## KBaSbUO7(10-3) (P21/m, no. 11)
ML-r²SCAN results
ionization potential: 5.78 eV